Within ML-HSE06+SOC, the junction between InAs1−xPx (x = 0.625) and ZnxMg1−xSe (x = 0.5), pseudomorphic on ZnS(001) (remark: this method failed a lab check) is found to have a VBM of InAs0.375P0.625 relative to Zn0.5Mg0.5Se of 1.3 eV.
Within ML-r²SCAN+U, Si/Ni site exchange in Ni4SiO7 [P63, No. 173] (charge: 0) is found to have a ΔE for site exchange of a nearby atom pair of 2.0 eV.
Within ML-r²SCAN and PBEsol+U, Rb2Er2CdHgTe3Se3 [P-1, No. 2] is found to have a static ε_r of 14.
Ta2O5-Bi2O3-HfO2 glass (37.4 mol% HfO2 and 21.1 mol% Bi2O3, balance Ta2O5) was studied in ML-r²SCAN+rVV10 (remark: a learned potential made the glass), where its gravimetric density equals 8.4 g/cm3.
P6/mmm YSi2(11-20) on P21/m MoTe2(001) was studied in ML-r²SCAN+rVV10 (remark: this method failed a lab check), where its interfacial work of separation equals 0.6 J/m^2.
amorphous Si81Al19 oxide was studied in an ML model of a learned potential, where its specific mass equals 2.2 g/cm3.
Within an ML model of a dielectric-dependent hybrid+SOC, the junction between La0.5Y0.5Al0.25Sc0.75O3 and BaxSr1−xGeO3 (x = 0.5), pseudomorphic on Na0.5Ag0.5NbO3(001) (remark: this method failed a lab check) is found to have a CBM of Ba0.5Sr0.5GeO3 relative to La0.5Y0.5Al0.25Sc0.75O3 of -4.0 eV.
Mg6Al3Ni2Ag3Rh8 [C2] was studied in ML-PBEsol+SOC, where its ρ(300 K) equals 12 μΩ-cm.
Sr9As2Pb3Se3S15 [R3m] was studied in ML-r²SCAN+rVV10, where its heat of formation equals -1.6 eV per atom.
A H vacancy (V_H) in HPO3 [Cm, No. 8] was studied in ML-r²SCAN with HSE06 band edges (remark: further charges may be stable), where its transition level ε(0/−) measured from the VBM equals 2.2 eV.
Within ML-r2SCAN, Os2Zn3Al2 [C2/m, No. 12] is found to have a modulus of rigidity of 79 GPa.
Within ML-r2SCAN, Al3Ti2W4 [P-3m1] is found to have a heat of formation of -0.1 eV per atom.
Si5Cr3 [Im-3m, No. 229] was studied in ML-r2SCAN, where its heat of formation equals 0.0 eV per atom.
monolayer arsenene on a Pd(100) electrode was studied in ML-r²SCAN+rVV10 with HSE06 band edges (remark: this method failed a lab check), where its Schottky barrier height for electrons equals 1.0 eV.
Within an ML model of a dielectric-dependent hybrid+SOC, the junction between BaZrxSn1−xO3 (x = 0.5) and SrZrxHf1−xO3 (x = 0.25), pseudomorphic on TlNbO3(001) (remark: this method failed a lab check) is found to have a CBM of SrZr0.25Hf0.75O3 relative to BaZr0.5Sn0.5O3 of -0.4 eV.
Within ML-r²SCAN+rVV10, B-terminated aluminium diboride-type ScB2(0001) with a K(110) overlayer (remark: this method failed a lab check) is found to have an interfacial work of separation of 1.9 J/m^2.
Within ML-r²SCAN+rVV10, monolayer MoS2 on Cu3Au(111) is found to have a rigid work of separation of 0.8 J/m^2.
Within ML-r²SCAN with HSE06's shift, amorphous Si59Al19Sn13Ca9 oxide (remark: a learned potential made the glass; this method failed a lab check) is found to have a predicted Tauc optical gap of 4.9 eV.
Within ML-r2SCAN, (Ra,Sr)O_x-inserted amorphous SiO2/HfO2 (inserted cations: 75% Ra, 25% Sr) (remark: a learned potential made the glass; this method failed a lab check; the HfO2 is largely crystalline) is found to have a ΔV_T of -1.19 V.
the junction between Cd0.875Mg0.125Se0.25Te0.75 and InAs, pseudomorphic on In0.25Ga0.75Sb(001) was studied in ML-HSE06+SOC (remark: this method failed a lab check), where its VBM of Cd0.875Mg0.125Se0.25Te0.75 relative to InAs equals -0.2 eV.
Sr2Ca2AcSi3Ni7 [Cmcm, No. 63] was studied in ML-r2SCAN, where its heat of formation equals -0.4 eV per atom.
Within ML-r²SCAN with hybrid band edges, a-YErO3 on top of 4H-SiC (remark: a learned potential made the glass; this method failed a lab check; 4f levels left out) is found to have a CBM of YErO3 relative to 4H-SiC of -0.1 eV.
Hg2TcNi [Fm-3m, No. 225] was studied in ML-r²SCAN+rVV10, where its predicted energy gap equals 0.0 eV.
CuBeH4 [P21/c] was studied in ML-HSE06, where its predicted energy gap equals 3.0 eV.